Machine-learning estimates, not calculations

low quartz (silica), complex of a Na-for-Si substitution and a Se-for-O substitution by ML-predicted HSE06 (remark: shallow levels aren't counted) → (+/−) charge transition level below the CBM 5.03 eV
monoclinic HfO2 (P21/c), Te on O's site next to interstitial C by surrogate HSE06 (remark: shallow levels aren't counted) → (4+/2+) charge transition level above the VBM 2.8 eV
4H-silicon carbide (#186), complex of a vanadium-for-C substitution and a vanadium-for-Si substitution by ML-HSE06 (remark: shallow levels aren't counted) → (0/−) charge transition level above the VBM 2.45 eV
germanium (Ge), Bi–vacancy pair (E center) by surrogate HSE06 → pair binding energy for neutral defects (isolated defects minus complex) 1.91 eV
bixbyite indium(III) oxide (#206), interstitial Al (Al_i) diffusion, q=+1 by ML-estimated r2SCAN → migration barrier 1.38 eV
silicon (Si), complex of a C interstitial and a Fe interstitial by ML-predicted HSE06 (remark: shallow levels aren't counted) → (+/0) charge transition level above the VBM 0.33 eV
beta-silicon nitride, complex of a Lu-for-Si substitution and a Mn interstitial by surrogate HSE06 (remark: shallow levels aren't counted) → (−/2−) charge transition level below the CBM 0.37 eV
SnO (P4/nmm), W migration by the interstitial mechanism, tetragonal, charge +2 by ML-predicted HSE06 → migration barrier 1.31 eV
HZO (HfZrO4) (#7), complex of a Zr vacancy defect and a Li interstitial, an ordered alloy by ML-HSE06 (remark: shallow levels aren't counted) → (0/−) charge transition level below the CBM 4.12 eV
gallium nitride (GaN), complex of a Si-for-Ga substitution and a Cr interstitial by surrogate HSE06 → pair binding energy for Si_Ga^• + Cr_i^× → (Si_Ga–Cr_i)^• (isolated defects minus complex) 0.25 eV
GaSb (F-43m), Hf migration by the interstitial mechanism, zinc-blende, charge +2 by estimated r2SCAN → migration barrier 1.46 eV
aluminum nitride (AlN), interstitial Hf (Hf_i) diffusion, q=+4 by estimated HSE06 → migration barrier 2.01 eV
β-gallium(III) oxide (#12), interstitial P (P_i) diffusion, q=+1 by estimated r2SCAN → migration barrier 0.81 eV
rutile tin dioxide (#136), migration of the Fe_Sn–Vac_Sn pair, q=-4 by estimated r2SCAN → migration barrier 2.56 eV
θ-aluminum oxide (#12), interstitial Si (Si_i) diffusion, q=+2 by ML-HSE06 → migration barrier 1 eV
zircon-type hafnium silicate, complex of a Cl interstitial and a F interstitial by ML-HSE06 (remark: shallow levels aren't counted) → (0/−) charge transition level above the VBM 4.01 eV
zinc-blende InP (F-43m), As on In's site next to interstitial Cu by ML-predicted HSE06 (remark: shallow levels aren't counted) → (3+/2+) charge transition level above the VBM 0.19 eV
zincblende zinc sulphide (#216), interstitial Ti (Ti_i) diffusion, q=+1 by ML-predicted r2SCAN → migration barrier 1.1 eV
C-type yttria, complex of an I-for-O substitution and a Zn-for-Y substitution by ML-predicted HSE06 (remark: shallow levels aren't counted) → (0/2−) charge transition level above the VBM 4.9 eV
tetragonal zirconium dioxide (#137), interstitial Cd (Cd_i) diffusion, q=0 by surrogate r2SCAN → migration barrier 1.22 eV
hexagonal lanthana (#164), complex of a Si-for-O substitution and a Ti-for-La substitution by ML-estimated HSE06 (remark: shallow levels aren't counted) → (3+/+) charge transition level below the CBM 2.46 eV
zincblende boron nitride (#216), migration of the Re_B–Vac_B pair, q=-3 by estimated HSE06 → migration barrier 3.92 eV
bulk 2H-tungsten diselenide (#194), interstitial H (H_i) diffusion, q=-1 by ML-HSE06 → migration barrier 0.9 eV
gallium arsenide (GaAs), complex of a Mn-for-Ga substitution and a H interstitial by surrogate HSE06 → pair binding energy for neutral defects (isolated defects minus complex) 1.83 eV
ordered zincblende GaInAs2 (#115), interstitial Sn (Sn_i) diffusion, q=0 by estimated r2SCAN → migration barrier 0.58 eV
calcium fluoride (CaF2) (#225), complex of a Be-for-Ca substitution and a Nb-for-Ca substitution by estimated HSE06 → pair binding energy for Be_Ca^× + Nb_Ca^•• → (Be_Ca–Nb_Ca)^•• (isolated defects minus complex) 0.59 eV
ZrSiO4 (I41/amd), Be on Si's site next to interstitial C by surrogate HSE06 → pair binding energy for Be_Si′′ + C_i^× → (Be_Si–C_i)′′ (isolated defects minus complex) 0.85 eV
zinc oxide (ZnO), complex of a La-for-Zn substitution and a Sn-for-Zn substitution by surrogate HSE06 → pair binding energy for Fermi energy at mid-gap (isolated defects minus complex) -0.81 eV
GaP (F-43m), W migration by the interstitial mechanism, zinc-blende, charge 0 by surrogate r2SCAN → migration barrier 1.35 eV
Ti (P63/mmc), Sb migration by the vacancy mechanism, hcp, on Ti's site, paired with a vacancy of Ti by surrogate r2SCAN → migration barrier 0.76 eV
2H-molybdenum disulphide, complex of a C-for-S substitution and a Sn-for-Mo substitution by ML-HSE06 → pair binding energy for C_S′ + Sn_Mo′ → (C_S–Sn_Mo)′′ (isolated defects minus complex) 0.43 eV